Learned estimates of DFT results (not calculations).

When PtV₂O₆ (C2/c, #15) is calculated with ML-r2SCAN, the highest LO frequency of the IR-active modes is 990 cm-1.
We ran ML-r2SCAN on Cs₃GdSc₂O₆ (C2/m, #12) and found that its highest LO frequency of the IR-active modes is 551 cm-1.
When Si₅H₈LiNO₄ (P1, #1) is calculated with ML-r2SCAN+rVV10 and r2SCAN, the highest LO frequency of the IR-active modes is 2638 cm-1.
When Ca3Al2O6 (I4/mmm) is calculated with ML-r2SCAN, the highest LO frequency of the IR-active modes is 856 cm-1.